non-crystalline Ti0.53Nb0.34W0.13Ox by ML-r2SCAN with HSE06's shift (remark: a learned potential made the glass; this method failed a lab check) => predicted Tauc gap energy E_T 4.01 eV
non-crystalline Se0.45Sb0.27As0.18Ge0.1 by ML-r2SCAN with HSE06's shift (remark: a learned potential made the glass; this method failed a lab check) => predicted Tauc gap energy E_T 1.04 eV
non-crystalline Zn0.52Si0.34W0.14Ox by ML-r2SCAN with HSE06's shift (remark: a learned potential made the glass; this method failed a lab check) => predicted Tauc gap energy E_T 4.37 eV
amorphous Si74Zr19As7 oxide by ML-r2SCAN with HSE06's shift (remark: a learned potential made the glass; this method failed a lab check) => predicted Tauc gap energy E_T 5.97 eV
amorphous Ge41Se29S30 by ML-r2SCAN with HSE06's shift (remark: a learned potential made the glass; this method failed a lab check) => predicted Tauc gap energy E_T 1.45 eV
amorphous Ge70Pb24Al6 oxide by ML-r2SCAN with HSE06's shift (remark: a learned potential made the glass; this method failed a lab check) => predicted Tauc gap energy E_T 4.19 eV
non-crystalline LaAlOx (La:Al = 63:37) by ML-r2SCAN with HSE06's shift (remark: a learned potential made the glass; this method failed a lab check) => predicted Tauc gap energy E_T 5.40 eV
non-crystalline Al0.74Nb0.26Ox by ML-r2SCAN with HSE06's shift (remark: a learned potential made the glass; this method failed a lab check) => predicted Tauc gap energy E_T 4.42 eV
non-crystalline Si0.28Zr0.27Al0.24La0.21Ox by ML-r2SCAN with HSE06's shift (remark: a learned potential made the glass; this method failed a lab check) => predicted Tauc gap energy E_T 5.71 eV
non-crystalline Se0.82Te0.1Sb0.08 by ML-r2SCAN with HSE06's shift (remark: a learned potential made the glass; this method failed a lab check) => predicted Tauc gap energy E_T 1.15 eV
non-crystalline hafnium silicon lutetium oxynitride (Hf0.72Si0.18Lu0.1O0.78N0.78) by ML-r2SCAN with HSE06's shift (remark: a learned potential made the glass; this method failed a lab check) => predicted Tauc gap energy E_T 3.47 eV
non-crystalline Se0.44Ge0.39Sn0.17 by ML-r2SCAN with HSE06's shift (remark: a learned potential made the glass; this method failed a lab check) => predicted Tauc gap energy E_T 0.64 eV